Estimates from a network trained on simulations for materials that may not exist:

## junction between GaAs and GaAs1−xPx (x = 0.6875) on GaAs(110)
ML-HSE06 + spin-orbit coupling results
remark: this method failed a lab check
valence band offset (GaAs relative to GaAs0.3125P0.6875): 0.21 eV